Properties predicted by machine learning for known or invented materials (not calculations):

Crystal; Symmetry; System; Functional; Remark; Result
Y4Ni3C5; C2/m; (010) surface; ML-r²SCAN; -; work function 3.3 eV
BiMnS2Br; C2/m; -; ML-r²SCAN; -; electronic permittivity 7.8
Rb8C2I3Br3; R-3m; temperature: 300; ML-r²SCAN; -; mean lattice thermal conductivity with one isotope of each element at 300 K by the Boltzmann equation in r2SCAN 0.4 W/(m K)
MgSeO3; Pnma; -; ML-r²SCAN; without LO-TO splitting; top optical phonon 793 cm-1
TlYS2; R-3m; V_Y⁰ center, Y-rich; ML-r2SCAN+rVV10; -; defect formation energy 8.3 eV
MgCu6Ag6; Immm; -; ML-r²SCAN; -; predicted band gap 0.0 eV
ScNiGa2 on top of CdS (10-10); -; -; ML-r²SCAN; -; interface energy -0.4 J/m²
Ba9Ra3Zr2O16; Fm-3m; -; ML-HSE06; -; electronic permittivity 3.6
Cs2NaVTeS3; Cc; v_Na⁰ center, Na-rich; ML-r2SCAN+rVV10; -; defect formation energy 3.1 eV
F-43m SiGe (110)/Fm-3m NaBr (100); -; -; ML-r2SCAN+rVV10 with HSE06 band edges; -; valence offset (film less substrate) 2.7 eV
SrTa2Si4O14; P21; -; ML-r2SCAN+U; -; mean linear thermal expansion at 300 K 4 ppm/K
W5IrC4; P-6m2; carbon vacancy (V_C) diffusion, path: the easiest; ML-r2SCAN on a learned potential's paths; -; migration barrier 3.8 eV
Ca6Ga7Se16; I-43d; -; ML-r²SCAN; -; shear modulus 17 GPa
W2RuB6; Cmcm; -; ML-PBEsol; -; phonon-limited resistivity at 300 K 12 μΩ cm
CdSe/Zn0.1875Cd0.8125Se0.375Te0.625 heterostructure on a (001) CdTe substrate; -; -; ML-HSE06+SOC; this method failed a lab check; electron barrier from the first layer into the second 0.4 eV
P6/mmm CoSn(10-10) on R-3m GaGeTe(0001); -; -; ML-r2SCAN+rVV10; this method failed a lab check; work of separation 0.7 J/m²